## K2MgMoO2(AsO4)2 in P1, triclinic
ML-HSE06 results
low-frequency dielectric constant: 8.9

## bismuth nickelate (BiNiO3) in R3, rhombohedral
ML-r2SCAN+U and HSE06 results
low-frequency dielectric constant: 19.2

## AgBi5S8 in F-43m, cubic
ML-r2SCAN and r2SCAN+rVV10 results
low-frequency dielectric constant: 25.1

## In2SiS4 in R-3m, rhombohedral
ML-PBE0 results
low-frequency dielectric constant: 29.9